Surrogate-model predictions for possibly hypothetical materials (not simulated directly):

IrEr4Te3 (P2/c) was studied in ML-HSE06 (remark: 4f levels left out), where its estimated band gap E_g equals 0.0 eV. Within ML-r2SCAN+rVV10 with HSE06 band edges, NbN (100) [Fm-3m] on top of BaSiF6 (11-20) [R-3m] (remark: this method failed a lab check) is found to have a Schottky barrier height for electrons of 2.8 eV. a BP (110) [F-43m]/Si (110) [Fd-3m] stack, lattice match 2 was studied in ML-r2SCAN+rVV10 with HSE06 band edges, where its valence band offset (BP relative to Si) equals -0.1 eV. Within ML-r²SCAN, NaScP2O7 (P21) is found to have a m_e* of 9 m₀. glassy 73.4SiO2–17.1P2O5–9.5K2O (mol%) was studied in ML-r2SCAN with HSE06's shift (remark: a learned potential made the glass; this method failed a lab check), where its estimated E_g (Tauc) equals 7.2 eV. Within ML-HSE06, F on O's site in La2ZnPtO6 (P21/c) (remark: further charges may be stable) is found to have a (+/0) thermodynamic transition level above the valence band edge of 2.0 eV. Within ML-r2SCAN+rVV10, glassy Si43N39H18 (2.495 g/cc) (remark: a learned potential made the glass) is found to have a Young's modulus E of 157 GPa. the GaSb/AlAs1−xSbx (x = 0.8125) heterojunction (substrate: GaSb(001)) was studied in ML-HSE06 + spin-orbit coupling (remark: this method failed a lab check), where its valence band offset (GaSb relative to AlAs0.1875Sb0.8125) equals 0.5 eV. Sc3NaS5 (Pnma) was studied in ML-r2SCAN+rVV10, where its bulk elastic modulus equals 59 GPa. Within ML-HSE06, Ga2Sc6CO (P4/mmm) is found to have an estimated band gap E_g of 0.0 eV. MoErO4Cl (C2/m) was studied in ML-r²SCAN, where its elastic shear modulus equals 24 GPa. Zn3Rh2NiTiHf2 (Amm2) was studied in ML-r²SCAN, where its ΔH_f equals -0.6 eV per atom. WSc11Se3N11(001) (C2) (from the bulk band edges) was studied in ML-HSE06, where its ionization energy equals 5.5 eV. K in Ni at 500 K was studied in ML-r²SCAN, where its free energy of solute segregation to grain boundaries equals -2.0 eV. Within ML-r²SCAN, GeSbPSe4 (R-3) (evaluated at temperature T = 300 K) is found to have a k_L (no isotope scattering) of 0.7 W/m·K. Within ML-r2SCAN with hybrid band edges, the Hf0.9Dy0.1O1.95–monolayer WS2 interface (remark: a learned potential made the glass; this method failed a lab check; 4f levels left out) is found to have a conduction band offset (Hf0.9Dy0.1O1.95 relative to WS2) of 2.1 eV. In5Co2Sr(010) (Immm) was studied in ML-r²SCAN, where its r²SCAN adsorption energy of H equals -0.6 eV. AlScTeO6(111) (P-1) (from the bulk band edges) was studied in ML-r2SCAN+rVV10, where its ionization energy equals 7.8 eV. Within ML-r²SCAN, AlYCdSe3 (Cmcm) is found to have a m_e* of 0.6 m₀. Within ML-r²SCAN, P4Zr9O18 (P-1) is found to have a ΔH_f of -3.1 eV per atom. Within ML-r2SCAN, quasi-harmonic to first order, MgBaSi (P4/nmm) is found to have an α_V/3 at 300 K (r2SCAN) of 15 ×10⁻⁶ K⁻¹. Al17Tm3C15 (Cc) was studied in ML-r²SCAN (remark: 4f levels left out), where its estimated band gap E_g equals 0.6 eV. Within ML-r2SCAN with HSE06 band edges, O-site N in MoBaO4 (P21/c) (remark: further charges may be stable) is found to have a (0/-) thermodynamic transition level above the valence band edge of 2.5 eV. Within ML-HSE06, ScAc3O8 (Aem2) is found to have an estimated band gap E_g of 4.8 eV.